Properties predicted by machine learning for possibly hypothetical materials:

When ZnCo2O4 in I-42d is calculated with ML-r²SCAN, the shear modulus is 50 GPa.
We ran ML-r²SCAN with HSE06 band edges on Y5Si3/GaN (000-1) (remark: this method failed a lab check) and found that its electron barrier is 0.7 eV.
When Cs2RbPu3Br6Cl18 in Pc is calculated with ML-HSE, the estimated band gap is 1.5 eV.
When amorphous Al43Ge36Mg21 oxide is calculated with ML-r²SCAN (remark: a learned potential made the glass), the estimated gap with tail states is 3.7 eV.
When the interface between crystalline HfScC2 and amorphous Al2O3, with 7 interfacial O atoms per nm² is calculated with ML-r²SCAN (remark: a learned potential made the glass; this method failed a lab check), the effective work function is 4.4 eV.
When interstitial P in CdAl2SiP4 in I-42m is calculated with ML-r²SCAN with HSE06 band edges (remark: further charges may be stable), the transition level above valence band (0/-1) is 1.4 eV.
When NiP3/3C-SiC (100) is calculated with ML-r²SCAN with HSE06 band edges (remark: this method failed a lab check), the electron barrier is 0.2 eV.
We ran ML-r²SCAN+rVV10 on Sc3Zn2P4(010) in C2/m and found that its work function is 4.2 eV.
When ordered Mg0.2Zn0.4Cd0.4Se(100) in I-4m2 (from the bulk band edges) is calculated with ML-HSE, the ionization energy is 6.3 eV.
When nitrogen substituting for tellurium (N(Te)) in BiGaTeO6 in P312 is calculated with ML-r²SCAN with HSE06 band edges (remark: further charges may be stable), the transition level above valence band (0/-1) is 0.8 eV.
When oxygen substituting for arsenic (O(As)) in ordered LaMg0.4Zn0.6AsSe in R3m is calculated with ML-r²SCAN+rVV10 with HSE06 band edges (remark: further charges may be stable), the transition level above valence band (+1/0) is 1.0 eV.
When Ag5Ti6O12 in P1 is calculated with ML-r²SCAN, the estimated band gap is 0.0 eV.
When Ba0.5Sr0.5Zr0.25Hf0.75O3/SrHfO3 on KTaO3(001) is calculated with an ML model of a dielectric-dependent hybrid with spin–orbit coupling (remark: this method failed a lab check), the hole barrier from the first layer into the second is 0.0 eV.
When Ag7CdIn4 in C2/m is calculated with ML-r²SCAN, the plasma frequency is 6.7 eV.
When the a-SiO2/a-HfO2 interface with Sr–Gd oxide interlayer (cation ratio 75:25) is calculated with ML-r²SCAN (remark: a learned potential made the glass; this method failed a lab check; the HfO2 is largely crystalline), the threshold shift is -1.01 V.
When TiPd2In in Fm-3m is calculated with ML-r²SCAN, the bulk modulus is 157 GPa.